Machine-learning estimates, not calculations

* Ti2GaC(0001) (P63/mmc)/Co2Al9(101) (P21/c): surrogate r2SCAN+rVV10 work of separation 4.14 J/m²
* Cd(0001) deposited on RuB2(110): surrogate r2SCAN+rVV10 (remark: this method has passed no lab check, and failed one on pairs that react) work of separation 1.89 J/m²
* ScPd3(110) (Pm-3m)/Tb(10-10) (P63/mmc): surrogate r2SCAN+rVV10 work of separation 3.68 J/m²
* Ce(001) deposited on SrO-terminated SrTiO3(001): surrogate r2SCAN+rVV10 (remark: this method failed a lab check: a work of adhesion's change between two substrates) work of separation 1.33 J/m²
* BeSe(111)A (F-43m)/La2O2Se(0001) (P-3m1): surrogate r2SCAN+rVV10 work of separation 1.56 J/m²
* Co2FeSi(110) (Fm-3m)/SrHfO3(001) (Pnma): surrogate r2SCAN+rVV10 (remark: this method failed a lab check: work of separation) work of separation 1.92 J/m²
* CoPt(100) (P4/mmm)/KH(110) (Fm-3m): surrogate r2SCAN+rVV10 (remark: this method failed a lab check: work of separation) work of separation 1.62 J/m²
* W(100) (Im-3m)/Ge4As2Te7(0001) (R-3m): surrogate r2SCAN+rVV10 (remark: this method failed a lab check: work of separation) work of separation 2.92 J/m²
* TiSe(10-10) (P63/mmc)/SrPd5(10-10) (P6/mmm): surrogate r2SCAN+rVV10 work of separation 2.39 J/m²
* MoP(10-10) (P-6m2)/NdOBr(001) (P4/nmm): surrogate r2SCAN+rVV10 (remark: this method failed a lab check: work of separation) work of separation 0.27 J/m²
* NaTmS2(0001) (R-3m)/GaAs(110) (F-43m): surrogate r2SCAN+rVV10 work of separation 0.27 J/m²
* P63/mmc V2AlC(0001) on P4/nmm LaOCl(001): surrogate r2SCAN+rVV10 (remark: this method failed a lab check: work of separation) work of separation 0.96 J/m²
* Cs(100) (Im-3m)/NaCl(100) (Fm-3m): surrogate r2SCAN+rVV10 (remark: this method failed a lab check: work of separation) work of separation 0.16 J/m²
* P63/mmc Co(10-10) on P-3m1 TiSe2(0001): surrogate r2SCAN+rVV10 work of separation 1.29 J/m²